Learned estimates of DFT results (not calculations).

compound	method	remark	result
amorphous Si$_3$Ge$_7$Se$_{81}$Te$_9$	ML-r2SCAN+rVV10	a learned potential made the glass	Young's modulus of elasticity 12.9 GPa
TaGe$_2$/GaP(001) contact	ML-r²SCAN	-	γ$_{int}$ 1.18 J/m2